Estimates for ideal, clean interfaces

film of HgF2(111) on ThO2(111); estimated r²SCAN+rVV10; ideal work of separation (W_sep): 1.9 J m⁻²
film of 6H SiC(0001)B on RbSmO2(0001); estimated r²SCAN+rVV10; ideal work of separation (W_sep): 0.8 J m⁻²